| crystal | functional | remark | predicted E_g (Tauc) [eV] |
|---|---|---|---|
| amorphous Si26Te34S40 | ML-r2SCAN with HSE06's shift | a learned potential made the glass; this method failed a lab check | 1.23 |